* Sm4Gd6S5O10 (P-1): ML-DFT (r2SCAN) widest phononic band gap 15 cm⁻¹
* K4SrP2 (R-3m): ML-DFT (r2SCAN) widest phononic band gap 5 cm⁻¹
* ScTiCoNiAs2 (R3m): ML-r2SCAN+rVV10 widest phononic band gap 3 cm⁻¹
* KTlCl4 (P2/c): ML-r2SCAN+rVV10 widest phononic band gap 34 cm⁻¹
* ZrI3 (C2/m): ML-r2SCAN+rVV10 widest phononic band gap 20 cm⁻¹
* RbBaF3 (Pm-3m): ML-DFT (r2SCAN) widest phononic band gap 65 cm⁻¹
* C12H10CoKN10 (C2/c): ML-r2SCAN+rVV10 widest phononic band gap 1302 cm⁻¹
* VRh (Pmma): ML-DFT (r2SCAN) widest phononic band gap 0 cm⁻¹
* CsZnTl4 (Immm): ML-DFT (r2SCAN) widest phononic band gap 17 cm⁻¹
* NiRh2O4 (Pnma): ML-DFT (r2SCAN) widest phononic band gap 25 cm⁻¹
* LaPbSbO6 (P312): ML-DFT (r2SCAN) widest phononic band gap 56 cm⁻¹
* CuNdO3 (R3): ML-r2SCAN+U widest phononic band gap 19 cm⁻¹
* Ta6Co5As4O30 (P3m1): ML-r2SCAN+U widest phononic band gap 38 cm⁻¹
* NaGeO(OH)3 (R-3): ML-r2SCAN+rVV10 widest phononic band gap 1947 cm⁻¹
* CaMo2O4(AsO4)2 (P2_1/c): ML-DFT (r2SCAN) widest phononic band gap 130 cm⁻¹
* Ca3Mg2Tc2Sb4 (P-3m1): ML-r2SCAN+rVV10 widest phononic band gap 14 cm⁻¹
* BaSrEr4Ni2O10 (R3m): ML-r2SCAN+U widest phononic band gap 28 cm⁻¹
* Na2RbPaSe4 (P2/m): ML-r2SCAN+rVV10 widest phononic band gap 2 cm⁻¹
* SrBaTe2 (P4/mmm): ML-r2SCAN+rVV10 widest phononic band gap 0 cm⁻¹
* NiTiCl6 (P-1): ML-DFT (r2SCAN) widest phononic band gap 10 cm⁻¹
* LaBaSeO6 (C2): ML-r2SCAN+U widest phononic band gap 81 cm⁻¹
* K4Be3S5 (C2/c): ML-DFT (r2SCAN) widest phononic band gap 102 cm⁻¹
* La2Cr3NiGe2 (Cm): ML-DFT (r2SCAN) widest phononic band gap 7 cm⁻¹
* V4Ni2C (Fd-3m): ML-DFT (r2SCAN) widest phononic band gap 273 cm⁻¹
* ZrRh6Ge6 (P6/mmm): ML-DFT (r2SCAN) widest phononic band gap 0 cm⁻¹
* AgBe3AlO5 (R3m): ML-DFT (r2SCAN) widest phononic band gap 0 cm⁻¹
* KCdNi2(BO3)2F (P-31c): ML-DFT (r2SCAN) widest phononic band gap 266 cm⁻¹
* Li3FeF6 (P2_1/c): ML-r2SCAN+U widest phononic band gap 4 cm⁻¹
* Na3GaI6 (P2_1/c): ML-r2SCAN+U widest phononic band gap 23 cm⁻¹
* CaGe(FO3)2 (R-3): ML-DFT (r2SCAN) widest phononic band gap 94 cm⁻¹
* Sb7Al (P-43m): ML-DFT (r2SCAN) widest phononic band gap 89 cm⁻¹
* Zn5As2SSe (Cmc2_1): ML-r2SCAN+rVV10 widest phononic band gap 14 cm⁻¹